Output of a DFT surrogate for materials that may not exist.

Calculations on the InAlP (In content 62.5%)/InGaAs (In content 6.25%) heterojunction, pseudomorphic on GaAs(001) with ML-HSE06+SOC (remark: this method failed a lab check) yield an electron barrier from the first layer into the second of -0.38 eV.

With ML-HSE06+SOC, we obtain for the InAsP (P content 81.25%)/indium phosphide heterojunction, pseudomorphic on AlAs<sub>0.25</sub>Sb<sub>0.75</sub>(110) (remark: this method failed a lab check) an electron barrier from the first layer into the second of 0.05 eV.

Calculations on In0.5625Al0.25Ga0.1875As/In0.9375Ga0.0625As on AlSb(001) with ML-HSE06+SOC (remark: this method failed a lab check) yield an electron barrier from the first layer into the second of -0.32 eV.

Calculations on the germanium/In<sub>0.3125</sub>Ga<sub>0.6875</sub>As<sub>0.625</sub>P<sub>0.375</sub> heterojunction, pseudomorphic on Si<sub>0.5</sub>Ge<sub>0.5</sub>(001) with ML-HSE06+SOC (remark: this method failed a lab check) yield an electron barrier from the first layer into the second of -0.11 eV.

Calculations on the In<sub>0.125</sub>Al<sub>0.1875</sub>Ga<sub>0.6875</sub>As/In<sub>0.25</sub>Al<sub>0.6875</sub>Ga<sub>0.0625</sub>As<sub>0.875</sub>P<sub>0.125</sub> heterojunction, pseudomorphic on GaAs(001) with ML-HSE06+SOC (remark: this method failed a lab check) yield an electron barrier from the first layer into the second of 0.16 eV.

Calculations on In0.3125Al0.375Ga0.3125As/In0.9375Al0.0625As on InAs(110) with ML-HSE06+SOC (remark: this method failed a lab check) yield an electron barrier from the first layer into the second of -0.20 eV.

Calculations on the InAlP (In content 62.5%)/GaAsP (P content 31.25%) heterojunction, pseudomorphic on GaAs(001) with ML-HSE06+SOC (remark: this method failed a lab check) yield an electron barrier from the first layer into the second of -0.12 eV.

With ML-HSE06+SOC, we obtain for the gallium antimonide/AlAsSb (Sb content 18.75%) heterojunction, pseudomorphic on In<sub>0.25</sub>Al<sub>0.75</sub>As(001) (remark: this method failed a lab check) an electron barrier from the first layer into the second of -0.17 eV.